Estimates, from a fitted model

For each compound: ML-estimated band gap [electronvolts]; ML-estimated enthalpy of formation from the elements [eV/atom]; ML-estimated high-frequency permittivity; ML-estimated bulk modulus [GPa]; ML-estimated Debye temperature [K]
Ba8Al10B12S41: 3.8 -1.33 4.53 33 280
Ag₂Be₀.₉₅Co₀.₀₅GeO₄: 2.5 -1.52 3.79 120 310
Tm₀.₈Y₀.₂N (Fm-3m, No. 225): 1.7 -2.02 8.5 190 500
Bi₂ClIS₀.₀₄O₁.₉₆: 1.9 -1.16 6.7 43 170
BiSCl₀.₉₄I₀.₀₆ (Pnma, No. 62): 1.9 -0.68 8.0 30 160
Cu₃SiO₅ (I4/mcm, No. 140): 2.7 -1.57 4.12 100 430
RbZnGdSe₃: 2.9 -1.60 5.4 29 190
Sr₇Pr₂Al₄Se₁₆: 2.7 -1.87 5.4 42 230
Fe0.6Sb2Ru0.4: 0.07 -0.11 23.6 100 340
Ge3Li2NiS8: 2.2 -0.70 5.3 34 290
CsTi2F7: 5.3 -3.59 2.18 45 330
diyttrium tritelluride: 1.1 -1.61 8.9 39 210
Ca₂H₃Cl: 3.4 -1.16 4.03 44 480
FeCCl₃: 3.4 -0.72 3.35 20 210
GdV₃O₉: 2.7 -2.70 4.26 73 350
KCu₃Se₂: 1.2 -0.54 7.5 40 210
KIn₂Ag₃Te₅: 1.1 -0.41 8.9 27 140
Pr₀.₄La₁.₆Br₅: 1.9 -2.25 4.69 29 170
Ba₂As₁.₆₁Bi₀.₃₉Se₅: 1.3 -1.15 8.5 31 190
Cr₀.₃Se₀.₇O₃: 2.7 -0.84 3.37 19 250
GeMg₂S₄: 3.2 -1.19 4.92 56 370
CeSCl (P4/nmm): 2.2 -2.58 4.95 66 280
Mo₀.₉₉Co₀.₀₁S₂: 1.8 -0.98 12.5 53 310
Cu₂TaAgTe₄: 1.5 -0.30 7.9 30 170